Lu₂CI₂ (space group R3̄m, #166)
functional: ML-r2SCAN+rVV10
remark: without LO-TO splitting
highest zone-center phonon: 514 cm-1

a-Si₀.₇₉La₀.₂₁O₁.₀₁N₀.₅₉
functional: an ML model of a learned potential
density: 3.59 g/cm³

Er2RhSi3 (space group C2221), (310) surface
functional: ML-r2SCAN
adsorption energy of NH3 by r2SCAN: -1.19 eV

Au₅Rh₂Ni₄Mg₃ (space group Pbam, #55)
functional: ML-r2SCAN
plasma frequency: 3.64 eV